Machine-learning estimates, not calculations

surrogate HSE06 gives Zr migration by the interstitial mechanism in Si (Fd-3m) (diamond-cubic, charge 0) a migration barrier of 2.24 eV.
ML-predicted HSE06 gives Sb on Si's site next to interstitial Be in 4H-SiC (P63mc) a binding energy (positive if they attract) (Fermi level at the valence band's top) of -1.02 eV.
surrogate HSE06 gives an iron substitutional on aluminum complexed with an oxygen-on-aluminum antisite in alpha-Al2O3 (R-3c) (remark: shallow levels aren't counted) a transition level below conduction band (-3/-4) of 2.46 eV.
surrogate HSE06 gives Cu migration by the interstitial mechanism in ZrO2 (P21/c) (monoclinic, charge 0) a migration barrier of 1.77 eV.
ML-predicted r2SCAN predicts that migration of the nitrogen interstitial in In2O3 (Ia-3) (bixbyite, 5+ charge state) has a migration barrier of 1.62 eV.
surrogate HSE06 gives a phosphorus substitutional on oxygen complexed with interstitial potassium in monoclinic HfO2 (remark: shallow levels aren't counted) a transition level above valence band (+6/+4) of 1.72 eV.
ML-HSE06 gives a zirconium substitutional on gallium complexed with interstitial nitrogen in InGaZnO4 (P2/m) (alloy in an ordered configuration) a binding energy (positive if they attract) (Fermi level at the valence band's top) of -0.94 eV.
ML-HSE06 predicts that a chlorine substitutional on oxygen complexed with a vacancy on the hafnium sublattice in HfSiO4 (I41/amd) has a binding energy (positive if they attract) (Cl_O(+1) + v_Hf(+1) → Cl_O–v_Hf(+2)) of 2.49 eV.